Task: estimate the ML-r2SCAN+rVV10 result for CoAl(110) [Pm-3m]/Cu2CdGeTe4(001) [I-42m] (remark: this method failed a lab check).
Answer: ideal work of separation 1.46 J/m2

Q: What does ML-r2SCAN+rVV10 give for Cmcm TaB(001) on Fm-3m TiC(100) (remark: this method failed a lab check)?
A: The ideal work of separation is 3.86 J/m2.

Q: What does ML-r2SCAN+rVV10 give for Fm-3m CdO(100) on P-3m1 CaMg2N2(10-11) (remark: this method failed a lab check)?
A: The ideal work of separation is 1.24 J/m2.

Task: estimate the ML-r2SCAN+rVV10 result for Sb2Te(0001) [P-3m1]/SnNb2O6(100) [C2/c] (remark: this method failed a lab check).
Answer: ideal work of separation 0.25 J/m2

Task: estimate the ML-r2SCAN+rVV10 result for R-3m KLaTe2(01-12) on P63/mmc SrCuAs(11-20) (remark: this method failed a lab check).
Answer: ideal work of separation 0.73 J/m2

Q: What does ML-r2SCAN+rVV10 give for SrO(100) [Fm-3m]/K2SO4(001) [Pnma] (remark: this method failed a lab check)?
A: The ideal work of separation is 0.37 J/m2.

Task: estimate the ML-r2SCAN+rVV10 result for K2SO4(001) [Pnma]/Co2MnGe(100) [Fm-3m], fit 4 (remark: this method failed a lab check).
Answer: ideal work of separation 0.63 J/m2

Q: What does ML-r2SCAN+rVV10 give for P63mc AlN(10-10) on Fd-3m YNi2(100) (remark: this method failed a lab check)?
A: The ideal work of separation is 2.93 J/m2.

Q: What does ML-r2SCAN+rVV10 give for SrSnO3(010) [Pnma]/Rb2S5(001) [P2_12_12_1] (remark: this method failed a lab check)?
A: The ideal work of separation is 0.68 J/m2.

Q: What does ML-r2SCAN+rVV10 give for P63mc CdSe(10-10) on Cmcm ZrGe2(001) (remark: this method failed a lab check)?
A: The ideal work of separation is 0.85 J/m2.

Q: What does ML-r2SCAN+rVV10 give for Cu3VS4(110) [P-43m]/La3TaO7(100) [Cmcm], fit 3 (remark: this method failed a lab check)?
A: The ideal work of separation is 1.31 J/m2.

Q: What does ML-r2SCAN+rVV10 give for NdS(100) [Fm-3m]/ZnTe(110) [F-43m] (remark: this method failed a lab check)?
A: The ideal work of separation is 0.73 J/m2.

Q: What does ML-r2SCAN+rVV10 give for ScAs(100) [Fm-3m]/BaMoO3(100) [Pm-3m] (remark: this method failed a lab check)?
A: The ideal work of separation is 1.71 J/m2.

Task: estimate the ML-r2SCAN+rVV10 result for Ni2Ge(001) [Pnma]/KO(111) [Cmce] (remark: this method failed a lab check).
Answer: ideal work of separation 0.62 J/m2

Q: What does ML-r2SCAN+rVV10 give for LiTl(110) [Pm-3m]/Zr5Ge3(10-10) [P6_3/mcm] (remark: this method failed a lab check)?
A: The ideal work of separation is 2.16 J/m2.

Q: What does ML-r2SCAN+rVV10 give for Fd-3m LiZn(100) on Fm-3m HfO2(110) (remark: this method failed a lab check)?
A: The ideal work of separation is 1.39 J/m2.

Task: estimate the ML-r2SCAN+rVV10 result for HfO2(100) [P4_2/nmc]/InGaP2(100) [P-4m2] [zincblende (110)] (remark: this method failed a lab check).
Answer: ideal work of separation 1.03 J/m2

Q: What does ML-r2SCAN+rVV10 give for Fm-3m PbF2(111) on R-3m CsICl2(12-32) (remark: this method failed a lab check)?
A: The ideal work of separation is 0.30 J/m2.

Q: What does ML-r2SCAN+rVV10 give for AlGaAs2(112) [P-4m2] [zincblende (110)]/RbAu(110) [Pm-3m] (remark: this method failed a lab check)?
A: The ideal work of separation is 0.76 J/m2.

Q: What does ML-r2SCAN+rVV10 give for NbIr3(110) [Pm-3m]/CuGaS2(110) [I-42d] (remark: this method failed a lab check)?
A: The ideal work of separation is 2.80 J/m2.

Task: estimate the ML-r2SCAN+rVV10 result for Fd-3m NdMg2(110) on P-62m CaP(10-10) (remark: this method failed a lab check).
Answer: ideal work of separation 1.67 J/m2

Task: estimate the ML-r2SCAN+rVV10 result for PdAs2(100) [Pa-3]/CdSe(110) [F-43m], fit 2 (remark: this method failed a lab check).
Answer: ideal work of separation 0.62 J/m2

Task: estimate the ML-r2SCAN+rVV10 result for TiSi2(111) [Fddd]/CuGaS2(101) [I-42d] (remark: this method failed a lab check).
Answer: ideal work of separation 1.11 J/m2

Task: estimate the ML-r2SCAN+rVV10 result for Co(100) [Fm-3m]/Lu2Si2O7(010) [C2/m], fit 2 (remark: this method failed a lab check).
Answer: ideal work of separation 1.31 J/m2

Q: What does ML-r2SCAN+rVV10 give for P-3m1 Sb2Te(0001) on Pm-3m TaO(100) (remark: this method failed a lab check)?
A: The ideal work of separation is 2.14 J/m2.

Task: estimate the ML-r2SCAN+rVV10 result for Pm-3m YPt3(100) on Im-3m Fe(110) (remark: this method failed a lab check).
Answer: ideal work of separation 4.89 J/m2

Task: estimate the ML-r2SCAN+rVV10 result for F-43m ZnSe(110) on Fddd RuAl2(111) (remark: this method failed a lab check).
Answer: ideal work of separation 1.17 J/m2

Task: estimate the ML-r2SCAN+rVV10 result for Ca2SiO4(100) [Pnma]/AuSn(0001) [P6_3/mmc] (remark: this method failed a lab check).
Answer: ideal work of separation 0.99 J/m2

Q: What does ML-r2SCAN+rVV10 give for Pnma SrCaSn(100) on C2/c Nb2O5(100) (remark: this method failed a lab check)?
A: The ideal work of separation is 1.32 J/m2.

Task: estimate the ML-r2SCAN+rVV10 result for V3Si(100) [Pm-3n]/CdS(110) [F-43m] (remark: this method failed a lab check).
Answer: ideal work of separation 2.18 J/m2

Task: estimate the ML-r2SCAN+rVV10 result for Pnma LaYO3(110) on C2/m HgCdO2(11-1) (remark: this method failed a lab check).
Answer: ideal work of separation 1.15 J/m2

Q: What does ML-r2SCAN+rVV10 give for YB6(111) [Pm-3m]/Ba3P2O8(0001) [R-3m] (remark: this method failed a lab check)?
A: The ideal work of separation is 0.46 J/m2.